Surrogate-model predictions

{"formula": "monoclinic HfO2", "sg": "P21/c", "case": "interstitial Cu next to interstitial F", "xc": "surrogate HSE06", "binding energy (neutral defects, > 0 is attractive) [eV]": 4.36}
{"formula": "CuAu-I ordered GaInAs2", "sg": "P-4m2, #115", "case": "Li–P defect pair (Li(i)–P(In)), long-range-ordered alloy", "xc": "ML-estimated HSE06", "binding energy ((P(In)-Li(i))[+1] formed from P(In)[0] + Li(i)[+1], > 0 is attractive) [eV]": 0.36}
{"formula": "β-trisilicon tetranitride", "case": "Li–Al defect pair (Li(Si)–Al(Si))", "xc": "ML-predicted HSE06", "remark": "shallow levels aren't counted", "acceptor ionization energy (0/−1) [eV]": 0.94}
{"formula": "θ-aluminium oxide", "sg": "C2/m, #12", "case": "Hf–C defect pair (Hf(Al)–C(Al))", "xc": "surrogate HSE06", "binding energy ((C(Al)-Hf(Al))[−3] formed from C(Al)[−2] + Hf(Al)[−1], > 0 is attractive) [eV]": 2.06}
{"formula": "4H-carborundum", "case": "N–Be defect pair (N(i)–Be(Si))", "xc": "surrogate HSE06", "remark": "shallow levels aren't counted", "(+2/+1) thermodynamic transition level above the valence band edge [eV]": 0.13}
{"formula": "diamond (carbon)", "case": "Li–Al defect pair (Li(i)–Al(C))", "xc": "ML-HSE06", "binding energy (neutral defects, > 0 is attractive) [eV]": 5.63}
{"formula": "Ge (germanium)", "case": "migration of the C interstitial, charge state -2", "xc": "surrogate r²SCAN", "migration barrier [eV]": 0.61}
{"formula": "wurtzite GaN", "sg": "P63mc", "case": "Si on N's site next to interstitial Cu", "xc": "ML-HSE06", "remark": "shallow levels aren't counted", "(+4/+3) thermodynamic transition level above the valence band edge [eV]": 0.03}
{"formula": "hafnon (hafnium orthosilicate)", "case": "vacancy–Nb defect pair (V(O)–Nb(Hf))", "xc": "surrogate HSE06", "binding energy ((Nb(Hf)-V(O))[−2] formed from Nb(Hf)[−1] + V(O)[−1], > 0 is attractive) [eV]": 0.86}
{"formula": "hexagonal La2O3", "sg": "P-3m1", "case": "Hf on La's site next to Sn on La's site", "xc": "surrogate HSE06", "binding energy (neutral defects, > 0 is attractive) [eV]": 2.27}
{"formula": "AlN", "sg": "P63mc", "case": "O migration by the vacancy mechanism, wurtzite, on N's site, paired with a vacancy of N, charge +4", "xc": "estimated r²SCAN", "migration barrier [eV]": 2.41}
{"formula": "rutile GeO2", "sg": "P42/mnm", "case": "Ta on Ge's site next to Ta on Ge's site", "xc": "surrogate HSE06", "binding energy ((Ta(Ge)-Ta(Ge))[0] formed from Ta(Ge)[+1] + Ta(Ge)[+1] + 2 e⁻, > 0 is attractive) [eV]": 0.02}
{"formula": "monoclinic ZrO2", "sg": "P21/c", "case": "Mo on Zr's site next to Y on Zr's site", "xc": "estimated HSE06", "remark": "shallow levels aren't counted", "(+1/0) thermodynamic transition level above the valence band edge [eV]": 2.93}
{"formula": "Si (elemental silicon)", "case": "Sr–Bi defect pair (Sr(Si)–Bi(Si))", "xc": "ML-HSE06", "binding energy (neutral defects, > 0 is attractive) [eV]": 1.23}
{"formula": "HfZrO4 (hafnium zirconate)", "sg": "Pc, #7", "case": "Sc–As defect pair (Sc(Hf)–As(Hf)), long-range-ordered alloy", "xc": "ML-predicted HSE06", "binding energy (neutral defects, > 0 is attractive) [eV]": 3.28}
{"formula": "β-Ga2O3", "sg": "C2/m", "case": "Ti on Ga's site next to Y on Ga's site", "xc": "ML-estimated HSE06", "remark": "shallow levels aren't counted", "(+1/0) thermodynamic transition level above the valence band edge [eV]": 3.62}
{"formula": "GaP (gallium(III) phosphide)", "case": "migration of the La(Ga)–V(Ga) pair, charge state -3", "xc": "ML-estimated r²SCAN", "migration barrier [eV]": 2.44}
{"formula": "α-quartz silicon dioxide", "sg": "P3221, #154", "case": "interstitial vanadium atom next to an Y substitutional on Si", "xc": "estimated HSE06", "remark": "shallow levels aren't counted", "acceptor ionization energy (0/−1) [eV]": 6.53}